Parameter used for AgCrSiTe4 — ML-estimated band gap: 0.16 eV

La1.7Y0.3O3 features an ML-estimated fundamental gap of 5.40 eV.

In what follows, the ML-estimated band gap of Ca2O2Sb2Se3 (P21/c) is taken as 1.5 eV.

<!-- Nd0.55Tm0.45VO4 ML-estimated fundamental gap: 3.22 electron-volts -->

The ML-estimated energy gap of B0.1Cr0.9O4Ta takes the value 2.80 eV.

Zn1.75Hg0.25AlCr3S8 -> ML-estimated fundamental gap: 1.67 eV

Note that the room-temperature ML-estimated energy gap of Cu1.95Se4Si0.048Sn0.912Zn1.1 is 1.06 eV.

Typical ML-estimated band-gap energy of NaHgSb0.95Gd0.05Se3: 1.45 electron volts